Rough figures, taken from calculations and perturbed at random

Formula & Space group & System & Method & Result \\
\hline
corundum Al$_2$O$_3$ & - & diffusion of interstitial H, q=+1 & approximate DFT-HSE06 & E$_{mig}$ for 3D diffusion 1.56 eV \\
ordered Hf$_{0.5}$Zr$_{0.5}$O$_2$ & No. 7 & (Al$_{Hf}$ + Si$_{Hf}$) complex, an ordered alloy & approximate DFT-HSE06 & pairing energy for Al$_{Hf}$[1-] + Si$_{Hf}$[0] -> (Al$_{Hf}$–Si$_{Hf}$)[1-] (positive = bound) 0.97 eV \\